Surrogate-model predictions

Calculations on CuCl(110) grown on Ag2ZnSnS4(001) with ML-predicted r2SCAN+rVV10 yield a W_sep of 0.29 J/m².

Calculations on P4/nmm CuMnAs(001) on Pm-3n Nb3Au(111) with ML-predicted r2SCAN+rVV10 yield a W_sep of 3.61 J/m².

With ML-predicted r2SCAN+rVV10, we obtain for Hf5Ge3(10-11) grown on Zr5Si3(10-11) a W_sep of 3.61 J/m².

Calculations on Ni3Se2(10-11) grown on Ta2B(211) with ML-predicted r2SCAN+rVV10 yield a W_sep of 3.14 J/m².

Calculations on Tl(10-10) grown on TbHg(110) with ML-predicted r2SCAN+rVV10 yield a W_sep of 1.4 J/m².

With ML-predicted r2SCAN+rVV10, we obtain for P63/mmc Ta2AlC(0001) on P63/mmc Ti2InN(0001) a W_sep of 5.96 J/m².

Calculations on Lu(0001) grown on Cu3Sn(001) with ML-predicted r2SCAN+rVV10 yield a W_sep of 2.87 J/m².

Calculations on Im-3m Cr(100) on P63/mmc LaSeF(10-10) with ML-predicted r2SCAN+rVV10 (remark: this method failed a lab check: work of separation) yield a W_sep of 0.5 J/m².